Machine-learning estimates, not calculations

According to ML-HSE06, Te on N's site next to a vacancy of Si in beta-Si3N4 (P63/m) has a complex binding energy (energy cost of separating the pair) for (Te_{N}–V_{Si})^• formed from Te_{N}^• + V_{Si}^× of 6.25 eV. According to surrogate HSE06, the Al-N pair (AlZn–NO) in zinc(II) oxide (ZnO) has a complex binding energy (energy cost of separating the pair) for (Al_{Zn}–N_{O})^• formed from Al_{Zn}^• + N_{O}^× of 0.03 eV. At the estimated HSE06 level, the Be-Sc pair (BeAl–ScAl) in α-aluminum oxide (R-3c, No. 167) (remark: shallow levels aren't counted) shows a (0/-) level relative to the valence band maximum of 1.29 eV. According to ML-HSE06, Mn on La's site next to Zr on La's site in hexagonal La2O3 (P-3m1) has a complex binding energy (energy cost of separating the pair) for (Mn_{La}–Zr_{La})^•• formed from Mn_{La}^• + Zr_{La}^• of 0.21 eV. According to ML-predicted r2SCAN, diffusion of Ta-site F via Ta vacancies in WC-type tantalum mononitride (P-6m2, No. 187) has a migration barrier of 3.78 eV. At the ML-HSE06 level, Au migration by the interstitial mechanism in CaF2 (Fm-3m) (fluorite-type, charge +1) shows a migration barrier of 1.27 eV. At the ML-predicted HSE06 level, diffusion of S-site N via S vacancies in zinc-blende ZnS (F-43m, No. 216) (+1 charge state) shows a migration barrier of 2.07 eV. According to ML-HSE06, C interstitial migration in orthorhombic disilicon dinitride oxide (Cmc21, No. 36) (-2 charge state) has a migration barrier of 1.94 eV. According to ML-estimated HSE06, interstitial Cr next to interstitial Li in diamond cubic Si (Fd-3m) has a complex binding energy (energy cost of separating the pair) for Fermi level in the middle of the gap of -0.17 eV. At the surrogate HSE06 level, the Sb-vacancy pair (SbAl–VAl) in aluminum arsenide (AlAs) (remark: shallow levels aren't counted) shows a (+/0) level relative to the valence band maximum of 0.51 eV. According to surrogate HSE06, interstitial H next to interstitial vanadium (V, which isn't a vacancy) in cubic BAs (F-43m) has a complex binding energy (energy cost of separating the pair) for Fermi level in the middle of the gap of 1.65 eV. At the ML-HSE06 level, Nb on Hf's site next to interstitial H in HfO2 (Pca21) (remark: shallow levels aren't counted) shows a (2-/3-) level relative to the valence band maximum of 5.58 eV. At the ML-estimated HSE06 level, the Al-Be pair (AlGa–BeGa) in gallium antimonide (GaSb) shows a complex binding energy (energy cost of separating the pair) for Fermi level in the middle of the gap of -0.02 eV. At the surrogate HSE06 level, the B-La pair (BZr–LaZr) in monoclinic zirconium dioxide (P21/c, No. 14) shows a complex binding energy (energy cost of separating the pair) for Fermi level at the host's own trapped hole's level of 1.26 eV. At the surrogate HSE06 level, the Ca-Si pair (CaGa–SiAs) in gallium(III) arsenide (GaAs) shows a complex binding energy (energy cost of separating the pair) for Fermi level at the valence band maximum of 0.14 eV. According to surrogate HSE06, the S-Sn pair (SO–SnIn) in bixbyite indium(III) oxide (remark: shallow levels aren't counted) has a (7+/5+) level's depth below the conduction band minimum of 2.11 eV. According to ML-HSE06, Ni migration by the interstitial mechanism in C (Fd-3m) (diamond-cubic, charge +2) has a migration barrier of 1.09 eV. At the ML-predicted HSE06 level, the Lu-vacancy pair (LuB–VN) in hexagonal boron nitride shows a complex binding energy (energy cost of separating the pair) for (Lu_{B}–V_{N})^• formed from Lu_{B}^× + V_{N}^• of 3.45 eV. According to ML-estimated HSE06, the Pt-S pair (PtSi–SSi) in zinc-blende Si0.5Ge0.5 (F-43m, No. 216) (ordered alloy structure) has a complex binding energy (energy cost of separating the pair) for (Pt_{Si}–S_{Si})′ formed from Pt_{Si}′ + S_{Si}^× of 0.61 eV. At the ML-predicted HSE06 level, the Lu-S pair (LuGa–SN) in gallium(III) nitride (GaN) shows a complex binding energy (energy cost of separating the pair) for (Lu_{Ga}–S_{N})^• formed from Lu_{Ga}^× + S_{N}^• of -0.16 eV. According to ML-estimated HSE06, the Be-vacancy pair (BeHf–VO) in hafnon (hafnium orthosilicate) has a complex binding energy (energy cost of separating the pair) for (Be_{Hf}–V_{O})^× formed from Be_{Hf}′′ + V_{O}^•• of 2.9 eV. According to surrogate HSE06, the F-In pair (FO–InSc) in cubic scandia has a complex binding energy (energy cost of separating the pair) for neutral defects of 0.44 eV. According to surrogate HSE06, the Mg-Cr pair (Mg_{Si}–Cr_{i}) in quartz (silicon dioxide) (P3221, No. 154) (remark: shallow levels aren't counted) has a (0/-) level relative to the valence band maximum of 3.75 eV. According to estimated r2SCAN, Ti interstitial migration in cadmium telluride (CdTe) (neutral) has a migration barrier of 0.89 eV.